Surrogate-model predictions

Ta(110) on Sb2O3(100) (valentinite structure); ML-predicted r²SCAN+rVV10 (remark: this method failed a lab check: a work of adhesion's change between two substrates); reversible work per unit area to separate the interface into two free surfaces: 0.8 J/m^2
tetragonal CoPt(001)/CrB-type TaB(010) junction; ML-predicted r²SCAN+rVV10; work per unit area to separate the interface into two free surfaces: 5.5 J/m^2